Approximate values: calculated results with some random noise added.

As for interstitial chromium (Cr_{i}) diffusion in InGaAs2 (P-4m2, ordered zinc-blende, +1 charge state, unpaired electrons: 5), the 3D migration energy Em (upper bound) with approximate r²SCAN comes out at 0.97 eV.
As for interstitial hydrogen (H_{i}) diffusion in Al2O3 (R-3c, corundum, -1 charge state), the migration energy (Em) for three-dimensional transport with approximate HSE comes out at 1.8 eV.
Within the approximate HSE06 + SOC approximation, the valence band lineup (In0.75Al0.25P measured from In0.8125Al0.1875As) for the junction between InxAl1−xP (x = 0.75) and InxAl1−xAs (x = 0.8125), strained to InP (001) takes the value -0.48 eV.
If you need the binding energy (energy released on pairing) for (Hf_{Zr}-O_{i})⁰ from Hf_{Zr}⁰ + O_{i}⁰ for the complex formed by substitutional hafnium on the zirconium site and a native oxygen interstitial (Hf_{Zr}–O_{i}) in monoclinic ZrO2, approximate PBE0 gives about -0.17 eV.
Applied to the Mn3Ga(112)/rhombohedral alumina(01-12) interface (remark: this method failed a lab check: a barrier's change between two metals on one substrate), approximate r2SCAN+rVV10 with HSE06 band edges gives the φBn as 3.6 eV.
Approximate PBE0 predicts the binding energy (energy released on pairing) for (P_{Si}-H_{i})⁴⁻ from P_{Si}³⁻ + H_{i}⁻ for the complex formed by substitutional phosphorus on the silicon site and hydrogen at an interstitial site (P_{Si}–H_{i}) in beta-Si3N4 (P63/m) (remark: some electrons of P_Si–H_i(-4) may be the host's own; P_Si–H_i(-4) may not be converged; some electrons of P_Si(-3) may be the host's own) to be about 0.1 eV.
For a system consisting of tin dioxide (110) with a zinc oxide (10-10) overlayer, the approximate r2SCAN+rVV10 with HSE06 band edges conduction band lineup (ZnO measured from SnO2) is about -0.04 eV.
Checked the approximate HSE metastable Ec − ε(-/2-) for the complex formed by substitutional barium on the hafnium site and copper at an interstitial site (Ba_{Hf}–Cu_{i}) in monoclinic HfO2 (P21/c) and got 0.72 eV.
Modelling monolayer PtS2 on ZrN(100) (remark: the sheet didn't stay whole) with approximate r2SCAN+rVV10, one finds that the work of adhesion W_adh for rigid separation is 2.0 J m-2.
At the approximate r²SCAN level, the upper-bound migration energy Em parallel to the (1 0 0) plane for diffusion of hafnium-site titanium via hafnium vacancies in HfO2 (P21/c, monoclinic, -4 charge state) is about 3.15 eV.
System: trigonal silica(10-10) with a RbDyS2(10-14) overlayer (remark: 4f levels left out); functional: approximate r2SCAN+rVV10 with HSE06 band edges; conduction band lineup (RbDyS2 measured from SiO2): 0.4 eV.
According to approximate r2SCAN with HSE06 band edges, the φBp for Pd on InGaP2(110) (remark: this method failed a lab check: a barrier's change between two contacts on one III–V crystal; this method failed a lab check: a barrier's change between two nitrides or other such compounds on Si or Ge) equals 0.74 eV.
In the approximate r2SCAN+rVV10 with HSE06 band edges description of 1L-zirconium nitride iodide/1L-In2Se3-oct (remark: unreliable, as it has next to no gap), the conduction band lineup (ZrNI measured from In2Se3-oct) is about 0.62 eV.
